Estimated by a model fitted to DFT

TiAlN₂ (001) [rock salt (100)]/CdCN₂ (01-12) interface; ML-r²SCAN+rVV10 (remark: this method failed a lab check: work of separation); work of separation: 1.4 J/m²
Cs (100)/TbZn (100) interface; ML-r²SCAN+rVV10; work of separation: 0.7 J/m²
NbSi₂ (10-10)/LaMg (100) interface; ML-r²SCAN+rVV10; work of separation: 3.2 J/m²
Fm-3m PtIn2(110) on I-42d CuGaSe2(110); ML-r²SCAN+rVV10 (remark: this method failed a lab check: work of separation); work of separation: 0.9 J/m²
AlInAs₂ (100) [zincblende (110)]/tetragonal BaTiO₃ (210) interface; ML-r²SCAN+rVV10; work of separation: 0.9 J/m²
NbP (001)/BaZnOS (010) interface; ML-r²SCAN+rVV10 (remark: this method failed a lab check: work of separation); work of separation: 1.4 J/m²
ZrRu (110)/Nb₃Se₄ (10-10) interface; ML-r²SCAN+rVV10; work of separation: 2 J/m²
Ag₃PS₄ (100)/Ag₂BaGeS₄ (001) interface; ML-r²SCAN+rVV10; work of separation: 0.7 J/m²